Neural-network predictions for real and hypothetical materials.

monoclinic MoNaO6Si2 (C2/c), Mo antisite on the Na site (Mo_{Na}) by ML-r²SCAN with HSE06 band edges (remark: further charges may be stable) => (−/0) defect level above the top of the valence band 4.07 eV
orthorhombic Al4GaSb5 (Imm2), Mg-for-Al substitution (Mg_{Al}) by ML-DFT-HSE06 (remark: further charges may be stable) => (−/0) defect level above the top of the valence band 0.02 eV
MgB2O4 (C2/c), Mg vacancy by ML-r²SCAN with HSE06 band edges (remark: further charges may be stable) => (−/0) defect level above the top of the valence band 1.65 eV
monoclinic B3GaN4 (Cm), N vacancy (V_{N}) by ML-DFT-HSE06 (remark: further charges may be stable) => (−/0) defect level above the top of the valence band 4.08 eV
LiAsF6 (R-3), S on F's site by ML-DD-RSH-CAM (remark: further charges may be stable) => (−/0) defect level above the top of the valence band 8.98 eV
tetragonal AgCdCuSe4Si (I-4), Se vacancy (V_{Se}) by ML-r²SCAN with HSE06 band edges (remark: further charges may be stable) => (−/0) defect level above the top of the valence band 1.33 eV
orthorhombic Be7C2N2 (Pmma), B-for-C substitution (B_{C}) by ML-DFT-HSE06 (remark: further charges may be stable) => (−/0) defect level above the top of the valence band 0.29 eV
CdTa2O6 (P42/mnm), N on O's site by ML-r²SCAN with HSE06 band edges (remark: further charges may be stable) => (−/0) defect level above the top of the valence band 1.44 eV
P (P-1), O on P's site by ML-DFT-HSE06 (remark: further charges may be stable) => (−/0) defect level above the top of the valence band 1.54 eV
orthorhombic Po2Sc2Se (Immm), interstitial Se (Se_{i}) by ML-DFT-HSE06 (remark: further charges may be stable) => (−/0) defect level above the top of the valence band 0.40 eV
tetragonal copper aluminum telluride (I-42d), C-for-Te substitution (C_{Te}) by ML-DFT-HSE06 (remark: further charges may be stable) => (−/0) defect level above the top of the valence band 0.14 eV
cubic AlB3N4 (P-43m), Cr-for-Al substitution (Cr_{Al}) by ML-r²SCAN with HSE06 band edges (remark: further charges may be stable) => (−/0) defect level above the top of the valence band 4.16 eV